Output of a DFT surrogate for known or invented materials

When Ge<sub>12</sub>SbAs<sub>7</sub>S<sub>12</sub> (Cm) is calculated with ML-r²SCAN+rVV10, the density is 3.94 g/cm³.
We ran ML-r2SCAN on intermetallic PdCuWAl (F-43m) and found that its density is 11.2 g/cm³.
We ran ML-r2SCAN on Cu<sub>4</sub>ZnRb<sub>2</sub>GeTe<sub>9</sub>Se (P-1) and found that its density is 5.33 g/cm³.
We ran ML-r²SCAN+U on CuRb<sub>4</sub>Si<sub>2</sub>O<sub>7</sub> (P-1) and found that its density is 3.71 g/cm³.
When intermetallic Sr<sub>10</sub>Ga<sub>14</sub>Ru<sub>7</sub>Au (P3m1) is calculated with ML-r2SCAN, the density is 6.11 g/cm³.
When TlPb2O2Br (P21/m) is calculated with ML-r²SCAN+rVV10, the density is 8.27 g/cm³.
When Zr3NbTe8 (R-3m) is calculated with ML-r²SCAN+rVV10, the density is 6.18 g/cm³.
We ran ML-rev-vdW-DF2 on strontium zirconium nitride (SrZrN<sub>2</sub>) (I4<sub>1</sub>/amd) and found that its density is 5.77 g/cm³.